Estimated by a model fitted to DFT

* Cmce Ga(001) deposited on P4_2/mnm SnO2(100): ML-predicted r2SCAN+rVV10 (remark: this method failed a lab check: work of separation) interfacial work of separation 0.9 J/m2
* Fm-3m Al(111) deposited on Pm-3m TbMg(110): ML-predicted r2SCAN+rVV10 interfacial work of separation 1.8 J/m2